PtCoO2/6H-SiC(0001) metal-semiconductor junction by ML-r2SCAN with HSE06 band edges (remark: this method failed a lab check) => Schottky barrier height for electrons 1.60 eV
VNi2/InGaP2(110) metal-semiconductor junction by ML-r2SCAN with HSE06 band edges (remark: this method failed a lab check) => Schottky barrier height for electrons 0.79 eV
NbAu2 on Si(110) by ML-r2SCAN with HSE06 band edges (remark: this method failed a lab check) => Schottky barrier height for electrons 0.57 eV
YCu2/InAlP2(110) metal-semiconductor junction by ML-r2SCAN with HSE06 band edges (remark: this method failed a lab check) => Schottky barrier height for electrons 0.88 eV
Sc5Sn3/SiGe(110) metal-semiconductor junction by ML-r2SCAN with HSE06 band edges (remark: this method failed a lab check) => Schottky barrier height for electrons 0.50 eV
Ti2N on AlN(10-10) by ML-r2SCAN with HSE06 band edges (remark: this method failed a lab check) => Schottky barrier height for electrons 2.64 eV
RhGe/GaN(10-10) metal-semiconductor junction by ML-r2SCAN with HSE06 band edges (remark: this method failed a lab check) => Schottky barrier height for electrons 1.09 eV
YSe/diamond(111) metal-semiconductor junction by ML-r2SCAN with HSE06 band edges (remark: this method failed a lab check) => Schottky barrier height for electrons 4.19 eV
Mo8P5/Si(111) metal-semiconductor junction by ML-r2SCAN with HSE06 band edges (remark: this method failed a lab check) => Schottky barrier height for electrons 0.51 eV
ScB2/AlSb(001) metal-semiconductor junction by ML-r2SCAN with HSE06 band edges (remark: this method failed a lab check) => Schottky barrier height for electrons 0.87 eV
NbGa3/InGaP2(001) metal-semiconductor junction by ML-r2SCAN with HSE06 band edges (remark: this method failed a lab check) => Schottky barrier height for electrons 0.76 eV
Zr5Si3/4H-SiC(000-1) metal-semiconductor junction by ML-r2SCAN with HSE06 band edges (remark: this method failed a lab check) => Schottky barrier height for electrons 1.17 eV
Hf2Au on InGaP2(110) by ML-r2SCAN with HSE06 band edges (remark: this method failed a lab check) => Schottky barrier height for electrons 0.73 eV
NbCo2Ga/c-BN(110) metal-semiconductor junction by ML-r2SCAN with HSE06 band edges (remark: this method failed a lab check) => Schottky barrier height for electrons 2.89 eV
NbO/ZnS(001) metal-semiconductor junction by ML-r2SCAN with HSE06 band edges (remark: this method failed a lab check) => Schottky barrier height for electrons 1.32 eV
HfRh3/diamond(100) metal-semiconductor junction by ML-r2SCAN with HSE06 band edges (remark: this method failed a lab check) => Schottky barrier height for electrons 4.32 eV
RhPb2/SiGe(110) metal-semiconductor junction by ML-r2SCAN with HSE06 band edges (remark: this method failed a lab check) => Schottky barrier height for electrons 0.76 eV
V3B2 on GaN(10-10) by ML-r2SCAN with HSE06 band edges (remark: this method failed a lab check) => Schottky barrier height for electrons 0.81 eV
Ca3Au/AlN(0001) metal-semiconductor junction by ML-r2SCAN with HSE06 band edges (remark: this method failed a lab check) => Schottky barrier height for electrons 2.22 eV
HfRh/InAlAs2(110) metal-semiconductor junction by ML-r2SCAN with HSE06 band edges (remark: this method failed a lab check) => Schottky barrier height for electrons 0.42 eV
ZrC/ZnO(0001) metal-semiconductor junction by ML-r2SCAN with HSE06 band edges (remark: this method failed a lab check) => Schottky barrier height for electrons -0.31 eV
Ti2In5/ZnS(110) metal-semiconductor junction by ML-r2SCAN with HSE06 band edges (remark: this method failed a lab check) => Schottky barrier height for electrons 1.32 eV
TiSb2/6H-SiC(000-1) metal-semiconductor junction by ML-r2SCAN with HSE06 band edges (remark: this method failed a lab check) => Schottky barrier height for electrons 1.17 eV
Lu3Si5/AlP(110) metal-semiconductor junction by ML-r2SCAN with HSE06 band edges (remark: this method failed a lab check) => Schottky barrier height for electrons 0.61 eV
VH2 on CdSe(0001) by ML-r2SCAN with HSE06 band edges (remark: this method failed a lab check) => Schottky barrier height for electrons -0.27 eV
TaS2/ZnO(0001) metal-semiconductor junction by ML-r2SCAN with HSE06 band edges (remark: this method failed a lab check) => Schottky barrier height for electrons -0.56 eV
PdGa on CdSe(0001) by ML-r2SCAN with HSE06 band edges (remark: this method failed a lab check) => Schottky barrier height for electrons 0.04 eV
PtTe2/InGaAs2(110) metal-semiconductor junction by ML-r2SCAN with HSE06 band edges (remark: this method failed a lab check) => Schottky barrier height for electrons 0.10 eV
Pt2Ga3/c-BN(001) metal-semiconductor junction by ML-r2SCAN with HSE06 band edges (remark: this method failed a lab check) => Schottky barrier height for electrons 3.25 eV
V3Rh/CdZnTe2(001) metal-semiconductor junction by ML-r2SCAN with HSE06 band edges (remark: this method failed a lab check) => Schottky barrier height for electrons 0.90 eV
HfSi2/H-terminated diamond(100) metal-semiconductor junction by ML-r2SCAN with HSE06 band edges (remark: this method failed a lab check) => Schottky barrier height for electrons 4.66 eV
ZrSi on β-Ga2O3(100) by ML-r2SCAN with HSE06 band edges (remark: this method failed a lab check) => Schottky barrier height for electrons 0.13 eV